A fitted model's guesses for materials that may not exist.

We ran ML-r2SCAN with HSE06 band edges on antisite Ga on the Ta sublattice in TaGa$_{2}$O$_{5}$ in Pc (under the most favorable growth conditions for the defect) (remark: further charges may be stable) and found that its formation energy with the Fermi level at midgap is 0.9 eV.
We ran ML-r²SCAN on GaIn$_{6}$Al$_{2}$Hf$_{9}$ in P$\bar{1}$ and found that its ΔE$_{f}$ is -0.3 eV/atom.
When GaTl$_{3}$K$_{2}$I$_{6}$ in C2/m is calculated with ML-r2SCAN+rVV10, the electron effective mass is 0.4 m₀.
We ran ML-r²SCAN on Mo$_{6}$Zn$_{5}$AlC$_{2}$ in Pmmn and found that its bulk modulus B is 201 GPa.
We ran ML-HSE on ScSiS in P6$_{3}$mc and found that its estimated bandgap energy is 0.1 eV.
When Mg2Sn3O8 in C2/m is calculated with ML-r2SCANh (remark: without LO-TO splitting), the highest phonon wavenumber at q = 0 (without LO–TO splitting) is 677 cm-1.
When a-Y–Si–La–O (25.6 at.% Y, 9.2 at.% Si, 3.4 at.% La and 61.8 at.% O) is calculated with ML-r2SCAN+rVV10 (remark: a learned potential made the glass), the mass per unit volume is 4.8 g/cm³.
When a β-Al$_{0.25}$In$_{0.5}$Ga$_{1.25}$O$_{3}$/β-Al$_{1.5}$Ga$_{0.5}$O$_{3}$ heterostructure (substrate: β-Al$_{1.25}$In$_{0.5}$Ga$_{0.25}$O$_{3}$($\bar{2}$01)) is calculated with an ML model of a dielectric-dependent hybrid with spin–orbit coupling (remark: this method failed a lab check), the ΔE$_{c}$ (β-Al$_{1.5}$Ga$_{0.5}$O$_{3}$ relative to β-Al$_{0.25}$In$_{0.5}$Ga$_{1.25}$O$_{3}$) is 1.1 eV.
When ZnNiSr$_{6}$ in Amm2 is calculated with ML-r²SCAN, the shear modulus G is 8 GPa.
When $\mathrm{Ni_{i}}$ diffusion in nickel germanate in Pnma (ion charge: 2, path: the easiest) is calculated with ML-r2SCAN+U on a learned potential's paths, the diffusion energy barrier is 0.8 eV.
When a Cu(111)/YVO$_{4}$(110) (zircon structure) stack is calculated with ML-r2SCAN+rVV10 with HSE06 band edges, the Schottky barrier to the conduction band is 0.3 eV.
When Hg2Cr(AsO4)2 in P63/mmc is calculated with ML-r2SCAN+U and HSE06, the static relative permittivity is 11.